Within ML-r2SCAN+rVV10 with HSE06 band edges, P-3m1 Nd2O3(0001) on Fd-3m Si(110), fit 2 (remark: 4f levels left out) is found to have a valence-band edge of Nd2O3 above that of Si of -3.10 eV.
Within ML-r2SCAN+rVV10 with HSE06 band edges, tetragonal MgAs4 (100) grown on trigonal Mg3Nb6O11 (0001) is found to have a valence-band edge of MgAs4 above that of Mg3Nb6O11 of -0.20 eV.
Within ML-r2SCAN+rVV10 with HSE06 band edges, Pnma GeSe(001) on Pnnm RuSb2(110) is found to have a valence-band edge of GeSe above that of RuSb2 of 0.17 eV.
Within ML-r2SCAN+rVV10 with HSE06 band edges, trigonal MgO2H2 (0001) grown on cubic SrO (100) is found to have a valence-band edge of MgO2H2 above that of SrO of -1.50 eV.
monoclinic AlNbO4 (001) grown on cubic Y2O3 (110), lattice match 2 was studied in ML-r2SCAN+rVV10 with HSE06 band edges, where its valence-band edge of AlNbO4 above that of Y2O3 equals -0.61 eV.
tetragonal ZnGeP2 (100) grown on orthorhombic PdF4 (110), lattice match 2 was studied in ML-r2SCAN+rVV10 with HSE06 band edges, where its valence-band edge of ZnGeP2 above that of PdF4 equals 1.62 eV.
rhombohedral InSe (0001) grown on rhombohedral MgTiO3 (01-12), lattice match 2 was studied in ML-r2SCAN+rVV10 with HSE06 band edges, where its valence-band edge of InSe above that of MgTiO3 equals 1.86 eV.
β-SiB3 (100) grown on rhombohedral YOF (0001) was studied in ML-r2SCAN+rVV10 with HSE06 band edges, where its valence-band edge of SiB3 above that of YOF equals 3.11 eV.
P21/c Ba2Bi2O5(100) on Fd-3m Si(111) was studied in ML-r2SCAN+rVV10 with HSE06 band edges, where its valence-band edge of Ba2Bi2O5 above that of Si equals -1.38 eV.
Within ML-r2SCAN+rVV10 with HSE06 band edges, trigonal Si3N4 (10-10) grown on tetragonal SnO2 (110) is found to have a valence-band edge of Si3N4 above that of SnO2 of 1.72 eV.
F-43m ZnS(100) on F-43m InP(110) was studied in ML-r2SCAN+rVV10 with HSE06 band edges, where its valence-band edge of ZnS above that of InP equals -0.88 eV.
cubic GaAs (110) grown on tetragonal BaS3 (100), lattice match 2 was studied in ML-r2SCAN+rVV10 with HSE06 band edges, where its valence-band edge of GaAs above that of BaS3 equals 1.15 eV.
Within ML-r2SCAN+rVV10 with HSE06 band edges, rhombohedral YOF (0001) grown on cubic ZnSe (110) is found to have a valence-band edge of YOF above that of ZnSe of -2.17 eV.
Within ML-r2SCAN+rVV10 with HSE06 band edges, cubic GaSb (110) grown on scheelite CaWO4 (001) is found to have a valence-band edge of GaSb above that of CaWO4 of 4.37 eV.
Within ML-r2SCAN+rVV10 with HSE06 band edges, orthorhombic BaTiO3 (010) grown on trigonal SnS2 (0001) is found to have a valence-band edge of BaTiO3 above that of SnS2 of 0.33 eV.
Within ML-r2SCAN+rVV10 with HSE06 band edges, anti-Ruddlesden-Popper Ca4P2O (101) grown on orthorhombic GeSe (100) is found to have a valence-band edge of Ca4P2O above that of GeSe of -0.03 eV.
Within ML-r2SCAN+rVV10 with HSE06 band edges, P63mc AlN(10-10) on Immm Li2PdO2(011) is found to have a valence-band edge of AlN above that of Li2PdO2 of 0.77 eV.
P-3m1 HfS2(0001) on R-3m RbHoSe2(0001) was studied in ML-r2SCAN+rVV10 with HSE06 band edges (remark: 4f levels left out), where its valence-band edge of HfS2 above that of RbHoSe2 equals -1.45 eV.
orthorhombic BaH2 (011) grown on cubic La2Hf2O7 (110) was studied in ML-r2SCAN+rVV10 with HSE06 band edges, where its valence-band edge of BaH2 above that of La2Hf2O7 equals 1.61 eV.
Within ML-r2SCAN+rVV10 with HSE06 band edges, orthorhombic BaSi2O5 (100) grown on tetragonal PbTiO3 (100) is found to have a valence-band edge of BaSi2O5 above that of PbTiO3 of -2.11 eV.
Within ML-r2SCAN+rVV10 with HSE06 band edges, hexagonal WSe2 (0001) grown on cubic Ca3BiN (100) is found to have a valence-band edge of WSe2 above that of Ca3BiN of -1.47 eV.
α-AlAsO4 (0001) grown on chalcopyrite MgGeP2 (001) was studied in ML-r2SCAN+rVV10 with HSE06 band edges, where its valence-band edge of AlAsO4 above that of MgGeP2 equals -3.99 eV.
Within ML-r2SCAN+rVV10 with HSE06 band edges, trigonal SrMg2Bi2 (0001) grown on rhombohedral BaGeF6 (11-20) is found to have a valence-band edge of SrMg2Bi2 above that of BaGeF6 of 7.04 eV.
Within ML-r2SCAN+rVV10 with HSE06 band edges, Pnnm CaCl2(010) on Fd-3m Si(111), fit 3 is found to have a valence-band edge of CaCl2 above that of Si of -3.80 eV.
Within ML-r2SCAN+rVV10 with HSE06 band edges, cubic Rb2S (110) grown on trigonal La2O2Se (01-11) is found to have a valence-band edge of Rb2S above that of La2O2Se of -0.14 eV.
Within ML-r2SCAN+rVV10 with HSE06 band edges, Pnnm FeSe2(101) on R-3m Sr3P2O8(01-12) is found to have a valence-band edge of FeSe2 above that of Sr3P2O8 of 2.81 eV.
cubic RbHgF3 (110) grown on orthorhombic FeP2 (101) was studied in ML-r2SCAN+rVV10 with HSE06 band edges, where its valence-band edge of RbHgF3 above that of FeP2 equals -1.17 eV.
Within ML-r2SCAN+rVV10 with HSE06 band edges, hexagonal SrAs (10-10) grown on β-K2SO4 (100) is found to have a valence-band edge of SrAs above that of K2SO4 of 5.06 eV.
orthorhombic PdF4 (100) grown on stannite Ag2ZnSnS4 (001) was studied in ML-r2SCAN+rVV10 with HSE06 band edges, where its valence-band edge of PdF4 above that of Ag2ZnSnS4 equals -1.52 eV.
Within ML-r2SCAN+rVV10 with HSE06 band edges, F-43m AlAs(110) on R-3c LaAlO3(10-14) is found to have a valence-band edge of AlAs above that of LaAlO3 of 3.72 eV.
cubic InAs (110) grown on CuAuNi2 (101) [I-42d] was studied in ML-r2SCAN+rVV10 with HSE06 band edges, where its valence-band edge of InAs above that of CuAuNi2 equals 0.27 eV.
orthorhombic RuGa2 (001) grown on M-LiTa3O8 (010) was studied in ML-r2SCAN+rVV10 with HSE06 band edges, where its valence-band edge of RuGa2 above that of LiTa3O8 equals 4.27 eV.